{"compound": "TiSb2(101) deposited on CaMoO4(001)", "method": "ML-r2SCAN+rVV10 with HSE06 band edges", "remark": "this method failed a lab check", "electron barrier [eV]": 0.50}
{"compound": "Ru(10-10) deposited on TlBiS2(10-14)", "method": "ML-r2SCAN+rVV10 with HSE06 band edges", "remark": "this method failed a lab check", "electron barrier [eV]": -0.32}
{"compound": "NbRu(111) deposited on CdCl2(0001)", "method": "ML-r2SCAN+rVV10 with HSE06 band edges", "remark": "this method failed a lab check", "electron barrier [eV]": 0.29}
{"compound": "Au(111) deposited on KGa3(110)", "method": "ML-r2SCAN+rVV10 with HSE06 band edges", "remark": "this method failed a lab check", "electron barrier [eV]": 0.42}